Surrogate-model predictions

Crystal  Method  Remark  Work per unit area to separate the interface into two free surfaces [J/m2]
cubic NiAl(110)/cubic Co<sub>2</sub>MnSi(110) interface  ML-predicted r2SCAN+rVV10  -  4.29
I4/mmm Pa(101) on I41md NbAs(001)  ML-predicted r2SCAN+rVV10  -  4.63
I4/mmm Pt2Si(100) on Ibam SiSe2(110)  ML-predicted r2SCAN+rVV10  this method failed a lab check: work of separation  0.44
cubic Nb<sub>3</sub>Sn(110)/cubic NbRh<sub>3</sub>(110) interface  ML-predicted r2SCAN+rVV10  -  6.06
rhombohedral Ba<sub>2</sub>BiSbO<sub>6</sub>(10-11)/cubic Cu<sub>2</sub>O(111) interface  ML-predicted r2SCAN+rVV10  -  1.12
rhombohedral PtCoO<sub>2</sub>(0001)/cubic PdAs<sub>2</sub>(110) interface  ML-predicted r2SCAN+rVV10  -  3.98
P4132 Mo3Al2C(100) on Pm-3m HoRh(110)  ML-predicted r2SCAN+rVV10  -  3.41
Pm-3m Ti3InN(110) on Pnma SrY2O4(100)  ML-predicted r2SCAN+rVV10  this method failed a lab check: work of separation  1.49
P63/mmc Os(10-10) on Fm-3m NaCl(100)  ML-predicted r2SCAN+rVV10  this method failed a lab check: work of separation  0.46
orthorhombic LaRh(010)/cubic BaZrO<sub>3</sub>(110) interface  ML-predicted r2SCAN+rVV10  this method failed a lab check: work of separation  0.98
orthorhombic ZrPtGe(001)/tetragonal SnO(001) interface  ML-predicted r2SCAN+rVV10  this method failed a lab check: work of separation  1.23
orthorhombic Ru<sub>2</sub>Si(010)/cubic YH<sub>2</sub>(110) interface  ML-predicted r2SCAN+rVV10  -  2.37
rhombohedral PtTe(0001)/orthorhombic MgTi<sub>2</sub>O<sub>5</sub>(001) interface  ML-predicted r2SCAN+rVV10  this method failed a lab check: work of separation  0.48
hexagonal AgAlO<sub>2</sub>(10-10)/orthorhombic CaNb<sub>2</sub>O<sub>4</sub>(100) interface  ML-predicted r2SCAN+rVV10  -  1.63
cubic Ti<sub>3</sub>AlN(111)/cubic Cu<sub>2</sub>O(111) interface  ML-predicted r2SCAN+rVV10  this method failed a lab check: work of separation  4.3
hexagonal YB<sub>2</sub>(10-11)/tetragonal K<sub>2</sub>UO<sub>4</sub>(001) interface  ML-predicted r2SCAN+rVV10  this method failed a lab check: work of separation  0.73